A fitted model's guesses for real and hypothetical materials

ML-HSE06 predicts that K₂GeTe₄(010) surface (space group P2₁/c) (from the bulk band edges) has a VBM depth below vacuum of 4.7 eV.
ML-HSE06 gives InGa₄AsP₂(145̄0) surface (space group R3) (from the bulk band edges) a VBM depth below vacuum of 5.0 eV.
ML-HSE06 gives YNa₃P₂S₈(001) surface (space group C2/c) (from the bulk band edges) a VBM depth below vacuum of 6.3 eV.
ML-r²SCAN+U gives BiCoMn₂O₆(101) surface (space group Pca2₁) (from the bulk band edges) a VBM depth below vacuum of 4.8 eV.
ML-HSE06 gives C₁₀H₁₀Br₄MnN₂(311̄) surface (space group C2/c) (from the bulk band edges) a VBM depth below vacuum of 6.3 eV.
ML-HSE06 gives a (100)-oriented surface of ferric molybdate (Fe₂Mo₃O₁₂) (space group Pbcn) (from the bulk band edges) a VBM depth below vacuum of 9.5 eV.
ML-r²SCAN+rVV10 predicts that the (114) surface of CuIn2PSe2 (space group I-4m2) (from the bulk band edges) has a VBM depth below vacuum of 4.9 eV.
ML-r2SCAN predicts that La₂NiO₄(101̄4) surface (space group R3̄c) (from the bulk band edges) has a VBM depth below vacuum of 4.8 eV.
ML-r²SCAN+U gives Cu₃(RhO₃)₂(001) surface (space group Pnnm) (from the bulk band edges) a VBM depth below vacuum of 5.4 eV.
ML-r2SCAN gives the (010) surface of Sr2LaNbO6 (space group P21/c) (from the bulk band edges) a VBM depth below vacuum of 5.8 eV.
ML-HSE06 gives Cd₂Zn₂Te₃Se(201̄) surface (space group C2) (from the bulk band edges) a VBM depth below vacuum of 5.8 eV.
ML-HSE06 predicts that Ca₃Al₂Hf₂SiO₁₂(101) surface (space group I4₁/acd) (from the bulk band edges) has a VBM depth below vacuum of 7.2 eV.
ML-r²SCAN+U gives Ca₃Sc₄V₆O₂₄(001) surface (space group P1̄) (from the bulk band edges) a VBM depth below vacuum of 7.5 eV.
ML-HSE06 gives ScWMoO₆(101̄2) surface (space group P3̄1c) (from the bulk band edges) a VBM depth below vacuum of 6.2 eV.
ML-r2SCAN predicts that Sn₃GeO₅(011) surface (space group P2₁) (from the bulk band edges) has a VBM depth below vacuum of 5.0 eV.
ML-HSE06 gives the (100) surface of RaMnF(BF3) (space group Pnma) (from the bulk band edges) a VBM depth below vacuum of 4.6 eV.